1. rhombohedral Sr2RhTa (R3m, #160): ML-r²SCAN cohesive energy 4.36 eV per atom
2. trigonal Hf2In4Te3C2O2 (P-3m1, #164): ML-r²SCAN hyperbolic bandwidth 0.158 eV
3. monoclinic RaCaSeSO8 (P21/m, #11): ML-r²SCAN elastic constant C33 83 GPa
4. Y2Mo4GaGe3 (P-4m2): ML-r²SCAN maximum Drude plasma frequency 3.59 eV
5. rhombohedral Cs3NaSe2 (R-3c, #167): ML-r2SCAN+rVV10 mean atomic volume 41.1 Å³ per atom
6. CoTiF6 (C2): ML-r2SCAN+U ΔE to next CB (same spin) 0.01 eV
7. orthorhombic Sc3Ru3AsB2 (Immm, #71): ML-r²SCAN P-wave velocity VP 6.51 km s⁻¹
8. tetragonal RuInGa2 (P42nm, #102): ML-r2SCAN+rVV10 shifted to the HSE06 gap real refractive index (589 nm) 4.78
9. orthorhombic potassium bromate (Pmmn, #59): ML-r²SCAN energy separation between the two highest valence bands 0.007 eV
10. tetragonal Cu9In2Pt (P4/mmm, #123): ML-r²SCAN LSPR quality factor −ε′/ε″ (λ = 633 nm) 1.37
11. Ba2Li2ThSe5 (C2/m): ML-r2SCAN+rVV10 and r2SCAN electron effective mass including polaronic renormalisation 0.88 m_0
12. hexagonal Zr3Ru3Ge2Si (P-62m, #189): ML-r²SCAN mean atomic volume 16.3 Å³ per atom
13. ZnHfN (P3): ML-r²SCAN electronic density of states at the Fermi level N(EF) 0.198 per eV per atom
14. ZnCl4As4Se (R3m): ML-r2SCAN shifted to the HSE06 gap energy at which direct absorption first reaches 1 per micrometre 2.64 eV
15. rhombohedral Zr4RuTe2Sn (R-3m, #166): ML-r²SCAN electronic density of states at the Fermi level N(EF) 0.68 per eV per atom
16. Sc3Ni4Ga4 (Immm): ML-r²SCAN (remark: probably metallic, and in good metals electrons carry most of the heat) κph,min 0.88 W m-1 K-1